* V2NbAu2 (I4/mmm), (001) surface: an ML model of the study of adsorption in HSE06+D4 (starting from r2SCAN's structures) E$_{ads}$ of CH$_3$ (HSE06+D4) 0.81 eV
* intermetallic V$_{12}$ReRu$_3$ (Cmmm), (010) facet: ML-RPBE DFT (RPBE) adsorption energy for H* -0.86 eV
* Fe$_3$PdAs$_8$ (iron palladium arsenide) (P2/m), (11$\bar{1}$) facet: ML-RPBE DFT (RPBE) adsorption energy for H* 0.05 eV
* YbNiGe$_2$ (ytterbium nickel germanide) (Immm), (011) facet: ML-RPBE DFT (RPBE) adsorption energy for H* -0.12 eV
* Hf$_3$C$_2$ (hafnium carbide) (R$\bar{3}$m), (11$\bar{2}$3) facet: ML-RPBE DFT (RPBE) adsorption energy for O* -3.23 eV
* intermetallic TiRhPt$_4$ (C2/m), (100) facet: ML-DFT (r2SCAN) r2SCAN-calculated adsorption energy E$_{ads}$ for CH$_3$ 0.31 eV
* intermetallic SrNi$_2$Zn$_3$ (P6/mmm), (11$\bar{2}$1) facet: ML-DFT (r2SCAN) meta-GGA (r2SCAN) adsorption energy for *H -0.62 eV
* CuGa$_2$Si$_2$ (copper gallium silicide) (P6$_3$/mmc), (0001) facet: an ML model of the study of adsorption in HSE06+D4 (starting from r2SCAN's structures) E$_{ads}$ of CO (HSE06+D4) -0.32 eV
* Ti5NbCo4 (P4/mmm), (110) surface: ML-RPBE CO adsorption energy using the revised PBE functional of Hammer, Hansen and Nørskov -2.54 eV
* intermetallic Ca$_3$ZrIn$_4$Sn$_4$ (C2), (110) facet: an ML model of the study of adsorption in HSE06+D4 (starting from r2SCAN's structures) E$_{ads}$ of NH$_3$ (HSE06+D4) -0.97 eV
* Hf2ONCl2 (R3m), (11-26) surface: an ML model of the study of adsorption in HSE06+D4 (starting from r2SCAN+rVV10's structures) E$_{ads}$ of CO (HSE06+D4) -0.96 eV
* Pd$_3$Bi$_2$As$_2$ (palladium bismuth arsenide) (P2$_1$/c), (10$\bar{1}$) facet: an ML model of the study of adsorption in HSE06 (starting from r2SCAN's structures) E$_{ad}$ of Cl using HSE06 -0.54 eV
* Y2HfV3B12 (P-3m1), (0001) surface: ML-DFT (r2SCAN) meta-GGA (r2SCAN) adsorption energy for *H -1.20 eV
* intermetallic Sc$_2$Mn$_3$Co (C2/m), (601) facet: an ML model of the study of adsorption in HSE06+D4 (starting from r2SCAN's structures) E$_{ads}$ of NH$_3$ (HSE06+D4) -1.29 eV
* HgBeS$_2$ (mercury beryllium sulfide) (P$\bar{4}$m2), (113) facet: an ML model of the study of adsorption in HSE06 (starting from r2SCAN+rVV10's structures) HSE06 adsorption energy of CO -0.47 eV
* C$_{30}$H$_{18}$N$_4$O$_6$ (P1), (101) facet: an ML model of the study of adsorption in HSE06 (starting from r2SCAN's structures) E$_{ad}$ of H using HSE06 -0.30 eV
* Ti$_3$IrO (titanium iridium oxide) (Cmcm), (130) facet: ML-DFT (r2SCAN) meta-GGA (r2SCAN) adsorption energy for *F -2.68 eV
* Ta3Pt3WSe6S8 (P312), (0001) surface: ML-DFT (r2SCAN) r2SCAN-calculated adsorption energy E$_{ads}$ for CO -0.24 eV
* Mg14AlSi (P-6m2), (20-25) surface: an ML model of the study of adsorption in HSE06+D4 (starting from r2SCAN+rVV10's structures) O adsorption energy (HSE06+D4) -2.05 eV
* intermetallic YScRu (I4mm), (112) facet: ML-RPBE DFT (RPBE) adsorption energy for N* -1.94 eV
* intermetallic Ca$_2$PdAl$_3$ (R$\bar{3}$m), (0001) facet: ML-DFT (r2SCAN) meta-GGA (r2SCAN) adsorption energy for *F -2.58 eV
* CsCu3TiSe4 (P2), (100) surface: an ML model of the study of adsorption in HSE06 (starting from r2SCAN+rVV10's structures) HSE06 adsorption energy of CO -0.50 eV
* Sr2FeAlO5 (Pmc21), (010) surface: ML-DFT (r2SCAN) r2SCAN-calculated adsorption energy E$_{ads}$ for CO -0.67 eV
* Zr$_3$Te$_4$ (zirconium telluride) (C2/m), (20$\bar{1}$) facet: ML-RPBE DFT (RPBE) adsorption energy for C* 3.21 eV